About these data: all values are estimated by a machine-learned model of the named method and are neither calculated nor measured. Some random noise has been added.

Turning to a single C atom replacing O as a nearest neighbour of the W_Cu substitutional defect in Cu2O (Pn-3m), the estimated HSE06 neutral-pair binding energy amounts to 2.0 eV.
In this work, the relaxed separation work (lower of the values for leaving the impurity on the film or on the substrate) for the interface between Pt(001) and baddeleyite-type HfO2(-111) containing 0.56 ML of O (remark: this method failed a lab check: a work of adhesion's change between two substrates) at the estimated r2SCAN+rVV10 level is about 1.4 J/m2.
Result for an extra H atom between lattice sites and a vacancy left by a missing Si atom in adjacent positions in the orthorhombic Si2N2O lattice, estimated HSE06 level, binding energy (cost of moving the two defects far apart, all species neutral): 6.0 eV.
Entry for a defect pair in SiO2 (P3221) with substitutional Sb on the Si site next to an interstitial Au atom: estimated HSE06 complex binding energy (sum of the two neutral formation energies minus that of the neutral pair) = 4.8 eV.
Estimated separation energy per unit area (after relaxation, impurity kept on the side that minimizes the energy) for β-gallia-type Al2O3(100) coated with Sb(0001), with an amount of Si equivalent to 1.67 ML at the boundary (remark: this method failed a lab check: a work of adhesion's change between two substrates) (estimated r2SCAN+rVV10): 0.4 J/m².
For the dopant-decorated vacancy NB3V in Ge (Fd-3m) (remark: all defects neutral), the total cluster binding energy at the estimated HSE06 level of theory is 2.00 eV.
System: Si containing an extra Nb atom between lattice sites attached to a single Sn2V defect (remark: all defects neutral); functional: estimated HSE06; interstitial trapping energy: 2.3 eV.
The interfacial work of separation (both surfaces relaxed, impurity retained by the one that binds it more strongly) obtained with estimated r2SCAN+rVV10 for Au(001) bonded to MgGa2O4(001) (spinel structure) with an amount of Zr equivalent to 0.88 ML in between (remark: this method failed a lab check: a work of adhesion's change between two substrates) is 2.3 J/m².
In estimated HSE06, the binding energy (drop in energy from two distant neutral defects to one neutral pair) associated with a single B interstitial and the Fe_i defect on neighbouring sites in GaSb (F-43m) is about 2.7 eV.
With estimated HSE06, the binding energy for an added F atom on top of the layer with the S monovacancy as its nearest neighbour in monolayer MoS2 (remark: all defects neutral) is 4.3 eV.
Estimated r2SCAN predicts the impurity-modified work of separation for the Na(110)/rock salt-type BaO(001) interface after the addition of F impurities at 1.3e15 cm⁻² (remark: not checked against measurements) to be 0.73 J/m².
The defect-pair binding energy for a single W atom replacing Ge adjacent to one As atom in place of a host Ge atom in SiGe (remark: all defects neutral), according to estimated HSE06, is 1.5 eV.
Estimated HSE06 neutral-pair binding energy (positive when the pair is more stable than its separate neutral parts) for the 1NN complex of a single Pt interstitial with the Ni-on-Al substitution in LaAlO3: 1.34 eV.
